| crystal | symmetry | theory | bare plasma frequency ω_pl [eV] |
|---|---|---|---|
| Ti₆GaTe₃ | P2₁/m, #11 | ML-r2SCAN meta-GGA | 1.3 |